Rough figures, taken from calculations and perturbed at random

## monoclinic HfO2 [P21/c], 1NN complex of substitutional S on the O site with substitutional Ca on the Hf site
approximate HSE06 results
binding energy of the pair in charge state -2: 0.56 eV